# Learned estimates of DFT results for possibly hypothetical materials (not calculations)

ordered AgSn0.5Si0.5Se2 in I-42m by ML-r²SCAN and r²SCAN+rVV10 => electronic permittivity 9.7
CaCu3Si4O12 in C2/c by ML-HSE06, on the structure from r²SCAN+U => electronic permittivity 2.96
CsClO3 in R3m by ML-r2SCAN => electronic permittivity 2.44
LaKAlNbO6 in F-43m by ML-r2SCAN => electronic permittivity by r2SCAN 4.60
Li5Gd3BeS8 (lithium gadolinium beryllium sulfide) in P-43m by ML-HSE06 => electronic permittivity 4.97
Sm3Si6N11 in P4bm by ML-r2SCAN => electronic permittivity 4.98
(H3O)ZnBr3 in Pnma by ML-r²SCAN and r²SCAN+rVV10 => electronic permittivity 2.94
GdCo3O6 (gadolinium cobalt oxide) in P6_322 by ML-HSE06, on the structure from r²SCAN => electronic permittivity in HSE06 5.55
Mg2CoNb2O8 in C2/c by ML-HSE06, on the structure from r²SCAN+U => electronic permittivity 4.20
Mg2In2Se4Te in P-3m1 by ML-r²SCAN and r²SCAN+rVV10 => electronic permittivity 6.94
SrZnSiSe4 in I-4 by ML-r²SCAN and r²SCAN+rVV10 => electronic permittivity 5.54
calcium wolframate in C2/m by ML-HSE06 => electronic permittivity 2.69